Values estimated by a neural network.

Calculations on Ta4VTe4S4 (P-1) with ML-r2SCAN+rVV10 yield a G of 42 GPa.